Formula, Symmetry, Method, Plasma frequency [eV]
Ba8MgAu2, C2/m, ML-DFT-r2SCAN, 1.5
Nb4CoGa, P4/mcc, ML-DFT-r2SCAN, 2.5